Estimated by a model fitted to DFT

Within ML-HSE06, the Cl interstitial and Ta occupying one Y site on neighbouring sites in bixbyite Y2O3 (remark: shallow levels aren't counted) is found to have a ε(+3/+2) referenced to the valence band edge of 1.51 eV.